a-La$_{0.6}$Sr$_{0.4}$O$_{1.3}$/4H-SiC | ML-r²SCAN with hybrid band edges (remark: a learned potential made the glass; this method failed a lab check) | conduction band discontinuity (La$_{0.6}$Sr$_{0.4}$O$_{1.3}$ minus 4H-SiC) -0.32 eV